Estimates for ideal, clean interfaces

crystal	theory	remark	work of separation [J/m²]
tetragonal CdZnTe₂(001) [zincblende (100)] with a hexagonal NbN(101̄0) overlayer	ML-estimated r²SCAN+rVV10	this method failed a lab check: work of separation	0.46
Fm-3m Pd(111) on R-3m LaCuO2(01-12)	ML-estimated r²SCAN+rVV10	this method failed a lab check: work of separation	1.47
hexagonal Zn(0001) with a cubic BaNbO₃(110) overlayer	ML-estimated r²SCAN+rVV10	-	0.74
Cd(0001) on Ti5Si3(10−10) (Mn5Si3 structure)	ML-estimated r²SCAN+rVV10	this method has passed no lab check, and failed one on pairs that react	1.68
rutile-type MgF₂(100) covered by In(101)	ML-estimated r²SCAN+rVV10	this method failed a lab check: a work of adhesion's change between two substrates	0.26
tetragonal Zr₂Ni(110) with an orthorhombic Ag₃Sn(100) overlayer	ML-estimated r²SCAN+rVV10	-	2.71
cubic LiCl(100) with a fcc Pb(111) overlayer	ML-estimated r²SCAN+rVV10	this method failed a lab check: work of separation	0.28
rhombohedral Ni₃C(101̄4) with an orthorhombic Pt₂Ge₃(100) overlayer	ML-estimated r²SCAN+rVV10	-	3.81